Estimated by a model fitted to DFT

Se on Si's site next to interstitial Mn in diamond cubic Si (space group Fd-3m) was studied in ML-HSE06 (remark: shallow levels aren't counted), where its ε(+/0) − E_v equals 1.05 eV.